# A fitted model's guesses for possibly hypothetical materials (not simulated directly)

Crystal & Space group & Functional & Result \\
\hline
non-crystalline Ti$_{0.41}$Y$_{0.29}$Si$_{0.23}$Ta$_{0.07}$O$_{1.89}$ & - & an ML model of a learned potential & ρ$_{mass}$ 4.44 g/cm^3 \\
MoCoZn & Cmcm, orthorhombic & ML-r²SCAN & bulk modulus B 188 GPa \\
non-crystalline Si$_{0.14}$S$_{0.86}$ & - & an ML model of a learned potential & ρ$_{mass}$ 1.84 g/cm^3 \\
ordered BaAlSn$_{0.75}$Ge$_{0.25}$H & P2$_{1}$, monoclinic & ML-r²SCAN & bulk modulus B 38.7 GPa \\